Estimates, from a fitted model

Keep in mind that the ML-estimated transverse sound speed of BaFe2As0.4P1.6 (No. 139) is 3.3 km s⁻¹.